Machine-learning estimates, not calculations

Formula	Theory	Remark	Work of separation [J/m²]
film of Sr₂Nb₅O₉(001) [P4/mmm] on TmIn₃(100) [Pm3̄m]	ML-estimated r²SCAN+rVV10	-	1.33
P6/mmm YGa2(10-11) on I-42d AgAlSe2(110)	ML-estimated r²SCAN+rVV10	this method failed a lab check: work of separation	1.22
film of CaSnF₆(011̄2) [R3̄] on SnO₂(100) [P4₂/mnm]	ML-estimated r²SCAN+rVV10	-	0.95
film of Ta₂N(0001) [P3̄1m] on LaTe(100) [Fm3̄m]	ML-estimated r²SCAN+rVV10	-	2.2
film of PmPo(100) [Fm3̄m] on NiS(022̄1) [R3m]	ML-estimated r²SCAN+rVV10	-	1.56
NbC(110) (rock salt structure)/Sb(0001) interface	ML-estimated r²SCAN+rVV10	this method has passed no lab check, and failed one on pairs that react	1.39
film of Rb₂ZnCl₄(001) [Pnma] on BaMg₂Bi₂(101̄1) [P3̄m1]	ML-estimated r²SCAN+rVV10	-	0.36
P42/mnm RuO2(110) on 6H SiC(10-10)	ML-estimated r²SCAN+rVV10	this method failed a lab check: work of separation	3.05
film of Ti₄O₅(101) [I4/m] on NaTmS₂(0001) [R3̄m]	ML-estimated r²SCAN+rVV10	this method failed a lab check: work of separation	1.63
C(0001) (graphite structure)/Au(111) interface	ML-estimated r²SCAN+rVV10	this method failed its lab check	0.47
HfGeO₄(112) (scheelite structure)/Al₃Sc(111) interface	ML-estimated r²SCAN+rVV10	this method failed a lab check: a work of adhesion's change between two substrates	2.24
film of Fe₂B(001) [I4/mcm] on TiB₂(0001) [P6/mmm]	ML-estimated r²SCAN+rVV10	-	5.74
film of VRh₃(100) [Pm3̄m] on Bi₃Se₄(0001) [R3̄m]	ML-estimated r²SCAN+rVV10	-	2.89
film of NiB(111) [Cmcm] on CdAs₂O₆(101̄1) [P3̄1m]	ML-estimated r²SCAN+rVV10	this method failed a lab check: work of separation	1.29
film of HfSiS(001) [P4/nmm] on Rh(110) [Fm3̄m]	ML-estimated r²SCAN+rVV10	-	2.11
film of Mo₃Ga(111) [Pm3̄n] on Ru(101̄0) [P6₃/mmc]	ML-estimated r²SCAN+rVV10	-	5.12
P4/mbm Ta3B2(111) on P-3m1 Ag2F(10-10)	ML-estimated r²SCAN+rVV10	-	3.42
film of SrNb₂O₆(101) [P2₁/c] on TaVO₅(100) [Pnma]	ML-estimated r²SCAN+rVV10	-	0.56
P3121 IrGe4(10-11) on Pnnm Ti2Se(010)	ML-estimated r²SCAN+rVV10	-	2.46
Pm-3n Mo3Si(100) on Pca21 ZrO2(100)	ML-estimated r²SCAN+rVV10	this method failed a lab check: work of separation	2.09
film of CoSi(100) [P2₁3] on Mo₃Ge(100) [Pm3̄n]	ML-estimated r²SCAN+rVV10	-	3.8
film of TaNi₂(001) [I4/mmm] on Rh₂P(110) [Fm3̄m]	ML-estimated r²SCAN+rVV10	-	3.77
Ti₂N(110) (anti-rutile structure)/Y(0001) interface	ML-estimated r²SCAN+rVV10	this method has passed no lab check, and failed one on pairs that react	2.59
film of ThTe(111) [Pm3̄m] on Hf₂Ge(112) [I4/mcm]	ML-estimated r²SCAN+rVV10	-	3.2